Machine-learning estimates, not calculations

surrogate r2SCAN+rVV10 gives rhombohedral nickel subsulfide (10-11)/L10 NbIr(101) a work of separation of 2.69 J/m^2.

surrogate r2SCAN+rVV10 predicts that delafossite PtCoO2(0001)/cubic lead sulfide (110) (remark: this method failed a lab check: work of separation) has a work of separation of 2.76 J/m^2.

surrogate r2SCAN+rVV10 gives C15 YRh2(110)/fcc rhodium(110) a work of separation of 4.89 J/m^2.

surrogate r2SCAN+rVV10 predicts that β-WP2(010)/cubic scandium trialuminide (100) has a work of separation of 2.17 J/m^2.

surrogate r2SCAN+rVV10 gives I4/mcm Hf2Si(001) on Fm-3m TiN(100) a work of separation of 3.43 J/m^2.

surrogate r2SCAN+rVV10 predicts that α-Ta(110)/hexagonal chromium aluminum carbide (10-10) has a work of separation of 3.53 J/m^2.

surrogate r2SCAN+rVV10 gives rhombohedral gallium fluoride (10-14)/tetragonal InGaAs2(112) [zincblende (110)] a work of separation of 0.81 J/m^2.

surrogate r2SCAN+rVV10 gives trigonal zirconium ditelluride (0001)/cubic trimolybdenum silicide (111) a work of separation of 1.81 J/m^2.

surrogate r2SCAN+rVV10 gives P6422 TaSi2(10-10) on I-42d CuGaS2(101) (remark: this method failed a lab check: work of separation) a work of separation of 1.73 J/m^2.

surrogate r2SCAN+rVV10 predicts that Fm-3m ZrN(100) on Pm-3m Ti3AlC(100) has a work of separation of 2.75 J/m^2.

surrogate r2SCAN+rVV10 predicts that cubic LuPd(110)/tetragonal Zr9S2(001) has a work of separation of 2.84 J/m^2.

surrogate r2SCAN+rVV10 predicts that hexagonal Hf3Al3C5(0001)/trigonal titanium ditelluride (0001) has a work of separation of 1.56 J/m^2.

surrogate r2SCAN+rVV10 gives monoclinic niobium diantimonide (10-1)/cubic niobium-tin(100) a work of separation of 2.43 J/m^2.

surrogate r2SCAN+rVV10 gives monoclinic Pd7Se2(10-1)/L21 Co2FeSi(100) a work of separation of 3.56 J/m^2.

surrogate r2SCAN+rVV10 predicts that cubic SrTl(111)/cubic Pd3Sn(111) has a work of separation of 2.23 J/m^2.

surrogate r2SCAN+rVV10 predicts that I-42d ZnSnP2(110) on C2/c MgGeO3(110) has a work of separation of 0.6 J/m^2.

surrogate r2SCAN+rVV10 predicts that bcc sodium(110)/tetragonal Ca4Sb2O(001) (remark: this method failed a lab check: work of separation) has a work of separation of 0.43 J/m^2.

surrogate r2SCAN+rVV10 predicts that I4/mcm Ir3Si(101) on Pa-3 PdSb2(111) has a work of separation of 2.76 J/m^2.

surrogate r2SCAN+rVV10 gives orthorhombic niobium monoboride (001)/antifluorite diiridium phosphide (110) a work of separation of 4.32 J/m^2.

surrogate r2SCAN+rVV10 predicts that antifluorite dirhodium phosphide (100)/cubic BaMoO3(100) has a work of separation of 3.7 J/m^2.

surrogate r2SCAN+rVV10 predicts that cubic tantalum nitride (100)/orthorhombic RuGa2(111) (remark: this method failed a lab check: work of separation) has a work of separation of 1.82 J/m^2.

surrogate r2SCAN+rVV10 predicts that Pm-3m NiAl(110) on P6/mmm VB2(10-12) has a work of separation of 3.53 J/m^2.

surrogate r2SCAN+rVV10 predicts that R-3m Sb(01-15) on P4/mmm TaRu(101) has a work of separation of 2.29 J/m^2.

surrogate r2SCAN+rVV10 gives hexagonal magnesium(10-10)/α-Ga(100) a work of separation of 1.39 J/m^2.